Estimates for ideal, clean interfaces

With ML-estimated r²SCAN+rVV10, we obtain for Mg(0001) deposited on Zr2Si(101) an interfacial work of separation of 1.94 J/m2. Calculations on Ti2AlN(10-10) deposited on TaB(111) with ML-estimated r²SCAN+rVV10 yield an interfacial work of separation of 2.65 J/m2. Calculations on PaAs2(001) deposited on CsHgF3(100) with ML-estimated r²SCAN+rVV10 (remark: this method failed a lab check: work of separation) yield an interfacial work of separation of 2.65 J/m2. With ML-estimated r²SCAN+rVV10, we obtain for Au(001) on Si-ended La2SiO5(010) (X1 oxyorthosilicate structure) (remark: this method failed a lab check: a work of adhesion's change between two substrates) an interfacial work of separation of 0.71 J/m2. With ML-estimated r²SCAN+rVV10, we obtain for YH2(110) deposited on Ga(111) an interfacial work of separation of 1.73 J/m2. With ML-estimated r²SCAN+rVV10, we obtain for Pm-3m SmRh(110) on P4132 Nb3Al2C(110) an interfacial work of separation of 3.25 J/m2. Calculations on P42/mnm V8N(100) on Fd-3m ZnGa2O4(110) with ML-estimated r²SCAN+rVV10 (remark: this method failed a lab check: work of separation) yield an interfacial work of separation of 3.43 J/m2. With ML-estimated r²SCAN+rVV10, we obtain for Co2MnGe(110) deposited on Sr2Nb5O9(001) an interfacial work of separation of 1.79 J/m2. Calculations on Cmcm Nb2B3(010) on P42/mnm MnF2(100) with ML-estimated r²SCAN+rVV10 (remark: this method failed a lab check: work of separation) yield an interfacial work of separation of 1.82 J/m2. With ML-estimated r²SCAN+rVV10, we obtain for MnF2(100) deposited on Sr2Ta2O7(010) an interfacial work of separation of 0.53 J/m2. Calculations on Ta(110) deposited on ZnTe(110) with ML-estimated r²SCAN+rVV10 (remark: this method failed a lab check: work of separation) yield an interfacial work of separation of 2.02 J/m2. Calculations on Ni3Si(111) deposited on TmAu(111) with ML-estimated r²SCAN+rVV10 yield an interfacial work of separation of 3.18 J/m2. With ML-estimated r²SCAN+rVV10, we obtain for CoGa3(111) deposited on Sn2S3(001) (remark: this method failed a lab check: work of separation) an interfacial work of separation of 0.63 J/m2. Calculations on Ni(100) deposited on Cu2CdSnTe4(001) with ML-estimated r²SCAN+rVV10 (remark: this method failed a lab check: work of separation) yield an interfacial work of separation of 2.19 J/m2. With ML-estimated r²SCAN+rVV10, we obtain for ScB2(11-20) deposited on Na3AgO2(001) (remark: this method failed a lab check: work of separation) an interfacial work of separation of 1.69 J/m2. With ML-estimated r²SCAN+rVV10, we obtain for Y3TaO7(100) deposited on Cu2SnS3(010) an interfacial work of separation of 1.01 J/m2.